Estimates only: a machine-learned model predicted what each named method would give, and no value below is a calculation or measurement. Some random noise has been added.

The surrogate DFT-HSE06 functional places the binding energy (positive if they attract) (between neutral defects) for substitutional Bi paired with the W interstitial in Si at 0.21 eV.
Result for Zrᵢ–Hf_Ge in diamond-cubic germanium, surrogate DFT-HSE06 level, binding energy of the complex for neutral defects (> 0 is attractive): 0.8 eV.
Evaluating the segregation energy (energy change on moving the dopant from inside the semiconductor to its most stable interface site) for an extra tungsten atom between lattice sites at the interface of Ru on Si(111) (remark: an idealized interface) with surrogate DFT-r2SCAN gives -2.6 eV.
Within surrogate DFT-r2SCAN, the minimum segregation energy (interface minus semiconductor interior, at the most favourable site) for the N_i defect sitting between the Re film and the SiGe(110) surface (remark: an idealized interface) comes to -2.0 eV.
The table lists the surrogate DFT-HSE06 E_b for neutral defects (positive = bound) for a Cu dopant on a Zr site neighboring a P dopant on a Zr site in ordered Hf0.5Zr0.5O2 (No. 7, long-range-ordered alloy) as 4.05 eV.
For reference, the surrogate DFT-r2SCAN interfacial work of separation for the interface between Ta(110) and Co2Si-structured Ni₂Si(100) containing oxygen impurities at 1.0e15 cm⁻² (remark: not checked against measurements) is 0.4 J/m2.
Q: What is the surrogate DFT-r2SCAN interfacial segregation energy for an extra ruthenium atom between lattice sites sitting between the ScNi₂Ga film and the Si(110) surface (remark: an idealized interface)? A: about -2.49 eV.
Density functional theory with surrogate DFT-HSE06 puts the total binding energy (fully separated minus clustered, neutral charge states throughout) for a cluster of three C and one Si substituted next to a vacancy in Ge at 0.5 eV.
For Si-I containing interstitial nitrogen attached to the vacancy-centred Zn3V cluster (remark: all defects neutral), the interstitial-to-cluster binding energy expected from surrogate DFT-HSE06 is about 3.5 eV.
If surrogate DFT-r2SCAN is used for an interface holding an amount of chlorine equivalent to 1/4 ML between Ru(0001) and delafossite-structured PdCoO₂(01-12) (remark: not checked against measurements), the resulting work of separation (relaxed separated slabs minus the joined interface, per unit area, with the impurity on its preferred side) is 0.1 J/m2.
The interface segregation energy obtained with surrogate DFT-r2SCAN for the amorphous Zr₀.₆Tm₀.₄O₁.₅₄N₀.₁₇/Si(100) interface with one manganese atom in an interstitial position (remark: an idealized interface; a learned potential made the glass) is -3.1 eV.
The value we adopt for the surrogate r2SCAN+rVV10 impurity-modified work of separation of a layer of Au(111) on a substrate of CuAl2-structured Ta₂Si(112) with 11.4 chlorine atoms per square nanometre sandwiched between them (remark: this method has passed no lab check, and failed one on pairs that react) is about 0.8 J/m2.
This section concerns interstitial B next to Bi on the Si site in zinc-blende SiGe (an ordered alloy), whose pair binding energy (positive = bound) for neutral pair from neutral constituents in surrogate DFT-HSE06 is about 0.6 eV.
Property: film-substrate work of separation (including relaxation, with the impurity remaining on the surface where it is more stable); system: a film of Fe(110) on caesium chloride-structured RuSi(110) with an amount of chlorine equivalent to 1/3 ML at the interface (remark: this method has passed no lab check, and failed one on pairs that react); surrogate r2SCAN+rVV10 value: 0.5 J/m2.
